NiInTaSe3 (space group P21/m) by ML-r²SCAN -> shear modulus 16.9 GPa
NaGaPH (space group P3m1, trigonal) by ML-HSEsol -> estimated band gap 2.60 eV
La2Rh4Zn3 (space group R-3m), (11-20) surface by ML-r²SCAN -> work function 3.60 eV
Ba₄ThZr₅Ir₂N₉ (space group R3, rhombohedral) by ML-r²SCAN -> phonon-limited resistivity at 300 K 66 μΩ cm
platinum aluminum selenide PtAl₂Se₄ (space group P-3m1, trigonal), (01-13) slab by ML-RPBE -> adsorption energy of O by RPBE 0.82 eV
Pt₃Co/HfO₂ interface, with 2 interfacial O atoms per nm² by ML-r²SCAN (remark: a learned potential made the glass) -> unrelaxed work of separation 2.04 J/m²
Na₃LaB₄O₉ (space group P2₁/m, monoclinic) by ML-HSE06 -> electronic permittivity 2.57
melt-quenched amorphous As₃₃Sb₂₄Ga₁₈Se₂₅ by ML-r²SCAN+rVV10 (remark: a learned potential made the glass) -> density 5.27 g/cm³
PbZr₀.₂₅Ti₀.₇₅O₃/CaSnO₃ heterostructure, (001) orientation, at the in-plane lattice constant of NdGaO₃ by an ML model of a dielectric-dependent hybrid + spin-orbit coupling (remark: this method failed a lab check) -> electron barrier from the first layer into the second 1.03 eV
ML Bi₂Te₃ contacted by Pb(100) by ML-r²SCAN+rVV10 -> unrelaxed work of separation 0.39 J/m²
calcium phosphide CaP₃ (space group C2/c, monoclinic) by ML-r²SCAN -> estimated band gap 0.32 eV
interface between Y₀.₆Nb₀.₄O₁.₉ and Si₃Ge by ML-r²SCAN with hybrid band edges (remark: a learned potential made the glass; this method failed a lab check) -> electron barrier 1.08 eV
Pnma BaSi2O5(100) on Pbcm TlF(100) by ML-r²SCAN+rVV10 with HSE06 band edges -> valence offset (film less substrate) -0.60 eV
lanthanum iron zinc sulfide La₂FeZnS₅ (space group Cmc2₁, orthorhombic), (100) slab, from the bulk band edges by ML-r²SCAN -> ionization energy 4.43 eV
rhombohedral Bi₂Te₃(0001) on a rhombohedral Sb₂Te₂Se(0001) substrate by ML-r²SCAN+rVV10 with HSE06 band edges -> valence offset (film less substrate) -0.58 eV
interface between Zr₀.₉Ti₀.₁O₂ and Si by ML-r²SCAN with hybrid band edges (remark: a learned potential made the glass; this method failed a lab check) -> electron barrier 0.91 eV
SrSc2S4 (space group Pnma), Hf on Sc's site by ML-HSE06 (remark: further charges may be stable) -> transition level above valence band (+1/0) 2.29 eV
Y2TiO5 (space group C2/c), (401) surface by ML-r²SCAN+rVV10 -> surface energy 1.24 J/m2
titanium nickel bismuth oxide TiNi₄Bi₂O₉ (space group P2, monoclinic) by ML-r²SCAN+U -> hole mass 2.77 m_e
CdNi/HfO₂ interface, with 4.5 interfacial O atoms per nm² by ML-r²SCAN (remark: a learned potential made the glass; this method failed a lab check) -> effective work function 4.79 eV
rhombohedral Zr₃O(10-11) on top of hexagonal TiSe(10-10) by ML-r²SCAN+rVV10 (remark: this method failed a lab check) -> work of separation 2.28 J/m²
monoclinic ZrF₄(010) slab by ML-r²SCAN -> surface energy 0.42 J/m2
melt-quenched amorphous Ge₂₉As₃₉Te₃₂ by ML-HSE06 (remark: a learned potential made the glass) -> estimated gap without tail states 1.38 eV
Sc₂Pt₃ intermetallic (space group I4/mmm, tetragonal), (105) slab by ML-RPBE -> adsorption energy of N by RPBE -0.04 eV
scandium selenide Sc₂Se (space group P-3m1, trigonal), (0001) slab by ML-RPBE -> adsorption energy of N by RPBE -2.93 eV
In₀.₁₈₇₅Ga₀.₈₁₂₅As₀.₃₁₂₅Sb₀.₆₈₇₅/AlAs₀.₁₈₇₅Sb₀.₈₁₂₅ heterostructure, (001) orientation, at the in-plane lattice constant of GaSb by ML-HSE06 + spin-orbit coupling (remark: this method failed a lab check) -> electron barrier from the first layer into the second 0.74 eV
SiCO₄ (space group Pna2₁, orthorhombic) by ML-r²SCAN+rVV10 -> hole mass 6.4 m_e
melt-quenched amorphous Hf₀.₆₅Lu₀.₃₅O₁.₅₁₅N₀.₂₀₇ by ML-r²SCAN with HSE06's shift (remark: a learned potential made the glass; this method failed a lab check) -> estimated Tauc gap 4.23 eV
MoRh₆In intermetallic (space group P4/mmm, tetragonal), neutral vacant Rh site (Va_Rh), Rh-rich by ML-r²SCAN -> formation energy 1.86 eV
CsNbTe2 (space group P63/mmc), Cs vacancy by ML-HSE06 (remark: further charges may be stable) -> transition level above valence band (+1/0) 0.05 eV
glassy Al24.5La20O32.7N22.7 by ML-r²SCAN (remark: a learned potential made the glass) -> static dielectric constant 18.9
amorphous Si94Ca6 oxynitride with 13% N by ML-r²SCAN+rVV10 (remark: a learned potential made the glass) -> Young's modulus 85 GPa